Note: every value here is a machine-learned estimate of the named method's result; none was calculated or measured. Some random noise has been added.

Modelling the defect in Si made by adding Pd at an interstitial site to a vacancy with three In on neighbouring lattice sites with ML-predicted HSE06, one finds that the interstitial binding energy (relative to the existing neutral cluster and a distant neutral interstitial, positive if bound) is 1.5 eV.
ML-predicted HSE06 predicts the trapping energy (energy released when the neutral cluster binds one more neutral interstitial) for the complex formed when an interstitial Na atom joins a vacancy whose nearest neighbours include two Al in Si (Fd-3m) to be 1.52 eV.
The pair binding energy for the nearest-neighbour configuration of a substitutional Co atom and an extra Mo atom between lattice sites in silicon (remark: all defects neutral), according to ML-predicted HSE06, is 2.12 eV.
For a vacant site bordered by one P and three Bi in substitutional positions in germanium, we find the ML-predicted HSE06 cluster binding energy (isolated neutral vacancy and dopants minus the neutral cluster) to be 6.56 eV.
Entry for the La_Ge substitutional defect paired with an interstitial Al atom at nearest-neighbour distance in germanium: ML-predicted HSE06 pairing energy (isolated neutral defects minus neutral pair, positive if bound) = 1.90 eV.
For an interstitial Mo atom and Cl at an interstitial site on neighbouring sites in Si, ML-predicted HSE06 gives the pair stabilization energy (energy saved by combining two neutral defects into a neutral complex) as about 0.0 eV.
The total cluster binding energy for a vacancy with two B and two S on neighbouring lattice sites in Ge (remark: all defects neutral), according to ML-predicted HSE06, is about 5.20 eV.
The table lists the ML-predicted HSE06 pair binding energy for Ni on the Si sublattice adjacent to a single Cu atom replacing Si in silicon (remark: all defects neutral) as 0.64 eV.
ML-predicted HSE06 defect binding energy (pair and separate parts all uncharged, positive means bound) for the Sc_i defect and interstitial F on neighbouring sites in SiGe: 1.7 eV.
For the Zn_i defect added to a cluster of four Bi substituted next to a vacancy in silicon (remark: all defects neutral), the interstitial-to-cluster binding energy expected from ML-predicted HSE06 is about 1.46 eV.
ML-predicted HSE06 | the complex formed when an extra Ni atom between lattice sites joins the vacancy-dopant cluster Si2V in Ge (Fd-3m) | incremental binding energy (separate cluster and interstitial minus the combined complex, all neutral) | about 3.7 eV
